These calculated values have been blurred a little, so none is exact

- Cu2O [Pn-3m], Cl on O's site next to Na on Cu's site: approximate hybrid DFT (HSE06) (remark: Cl_O–Na_Cu(-1) has rearranged away from the named sites) transition level below conduction band (+1/-1) 0.75 eV
- 4H-SiC [P6₃mc], Cl_C-Si_C pair: approximate hybrid DFT (HSE06) transition level below conduction band (+1/0) 0.33 eV
- α-Al₂O₃, Hᵢ-Oᵢ pair: approximate hybrid DFT (HSE06) transition level below conduction band (+1/-1) 4.05 eV
- baddeleyite-type HfO₂, La_Hf-V_O pair: approximate hybrid DFT (HSE06) (remark: at or just beyond a band edge in HSE06) transition level below conduction band (-2/-3) -0.31 eV
- α-quartz GeO2 [P3121], Si on Ge's site next to a vacancy of Ge: approximate hybrid DFT (HSE06) (remark: the host may rearrange around Si_Ge–v_Ge(-2); Si_Ge–v_Ge(-4) may not be converged; Si_Ge–v_Ge can rearrange into a lower defect) transition level below conduction band (-2/-4) 1.33 eV